{"formula": "BiAsS3", "sg": "C2/m, #12", "xc": "ML-r2SCAN, without spin-orbit coupling, averaged at 300 K", "average effective mass of holes [mₑ]": 0.94}
{"formula": "Nb2Mn3Ge", "sg": "P6_3/mmc, #194", "case": "(10-10) slab", "xc": "ML-r2SCAN", "electron work function [eV]": 4.25}
{"formula": "amorphous Zr46Cu37B17 oxynitride with 48% N", "xc": "ML-r2SCAN", "remark": "a learned potential made the glass", "total dielectric constant (electronic + ionic)": 21.4}
{"formula": "Cu15Sn4", "sg": "I-43d, #220", "xc": "ML-r2SCAN", "G [GPa]": 45.8}
{"formula": "non-crystalline Bi22.4Sr11Hf7.3O59.3", "xc": "ML-r2SCAN", "remark": "a learned potential made the glass", "total dielectric constant (electronic + ionic)": 18.7}
{"formula": "HfTeS in bilayer form", "xc": "ML-r2SCAN+rVV10", "remark": "this method failed a lab check", "ideal work of separation [J/m²]": 0.278}
{"formula": "RuY on amorphous SiO2", "xc": "ML-r2SCAN", "remark": "a learned potential made the glass; this method failed a lab check", "eWF [eV]": 3.20}
{"formula": "Ti5O14", "sg": "P-1", "xc": "ML-HSE06", "predicted bandgap energy [eV]": 2.85}
{"formula": "Ba2Pd", "sg": "P-3m1", "case": "(01-13) surface", "xc": "ML-r2SCAN", "specific surface energy [J/m²]": 0.33}
{"formula": "In2WO4", "sg": "Fd-3m", "xc": "ML-HSE06", "predicted bandgap energy [eV]": 2.00}
{"formula": "SmCuIn", "sg": "P-62m", "xc": "ML-r2SCAN", "G [GPa]": 39.6}
{"formula": "Ga4AsP3", "sg": "P-43m, #215", "case": "point defect P_As, under the most favorable growth conditions for the defect", "xc": "ML-r2SCAN with HSE06 band edges", "remark": "further charges may be stable", "formation energy with the Fermi level at midgap [eV]": -0.04}
{"formula": "Lu3CrCu8C8", "sg": "P-3m1, #164", "xc": "ML-r2SCAN", "predicted bandgap energy [eV]": 0.00}
{"formula": "Cs2ScNbTe4", "sg": "Cmm2, #35", "xc": "ML-r2SCAN", "G [GPa]": 11.6}
{"formula": "Ti(0001) on B2O3(01−11) (trigonal boria structure)", "xc": "ML-r2SCAN+rVV10 with HSE06 band edges", "electron injection barrier [eV]": 3.19}
{"formula": "Sr3BPd3", "sg": "Cc, #9", "xc": "ML-r2SCAN", "predicted bandgap energy [eV]": 0.00}
{"formula": "Li6Nd3Y3Sn2S16", "sg": "P-1", "xc": "ML-r2SCAN+rVV10", "electron effective mass m* [mₑ]": 0.84}
{"formula": "Re solute in Al at 500 K", "xc": "ML-r2SCAN", "GB segregation free energy [eV]": -0.30}
{"formula": "CdY2SnO6", "sg": "R3, #146", "xc": "ML-r2SCAN", "predicted bandgap energy [eV]": 3.35}
{"formula": "Ga2Pd6B", "sg": "P4/mmm, #123", "case": "(001) slab", "xc": "ML-r2SCAN", "specific surface energy [J/m²]": 1.31}
{"formula": "CsBaIn4Pd2", "sg": "P4/nmm, #129", "xc": "ML-r2SCAN", "formation energy per atom [eV atom⁻¹]": -0.50}
{"formula": "non-crystalline germanium-arsenic-tellurium (5 at.% Ge, 4 at.% As and 91 at.% Te)", "xc": "ML-r2SCAN+rVV10", "remark": "a learned potential made the glass", "energy of formation from the elements [eV atom⁻¹]": 0.12}
{"formula": "AlGeO2", "sg": "R-3m, #166", "xc": "ML-r2SCAN", "bulk modulus B [GPa]": 171}
{"formula": "Co6Rh3Au", "sg": "P2_1/m, #11", "xc": "ML-r2SCAN", "G [GPa]": 78}